Approximate values from a learned model for possibly hypothetical materials (not first-principles results):

formula	symmetry	system	functional	remark	result
a-(Al2O3)0.58(Ta2O5)0.42	-	-	ML-r2SCAN+rVV10	a learned potential made the glass	density 5.67 g/cm³
hexagonal AlN(0001)A/cubic PbS(100) interface	-	-	ML-r2SCAN+rVV10 with HSE06 band edges	-	valence offset (film less substrate) -2.49 eV
Ca2Mg2P2O	I4/mmm, tetragonal	-	ML-r²SCAN	-	mean electron mass 0.32 electron masses
amorphous Er0.5Pr0.5O1.29N0.14 on 4H-SiC	-	-	ML-r2SCAN with hybrid band edges	a learned potential made the glass; this method failed a lab check; 4f levels left out	electron barrier -0.06 eV
platinum boride (Pt5B6)	Cmmm, orthorhombic	-	ML-r2SCAN, quasi-harmonic to first order	-	mean linear thermal expansion at 300 K by r2SCAN 6.8 10⁻⁶/K
Ag3Bi2SnTe6	C2/m	-	ML-r2SCAN, quasi-harmonic to first order	-	mean linear thermal expansion at 300 K by r2SCAN 20.1 10⁻⁶/K
crystalline TiC on amorphous ZrO2	-	-	ML-r²SCAN	a learned potential made the glass; this method failed a lab check	effective work function 4.74 eV
scandium iron nitride (ScFe4N5)	I-4m2, tetragonal	Fe_i center	ML-r2SCAN with HSE06 band edges	further charges may be stable	transition level above valence band (+1/0) 1.78 eV